# A fitted model's guesses for real and hypothetical materials (not calculations)

With ML-r²SCAN with HSE06's shift, we obtain for amorphous Hf45Ti44Si11 oxide (remark: a learned potential made the glass; this method failed a lab check) an estimated Tauc gap of 4.26 eV.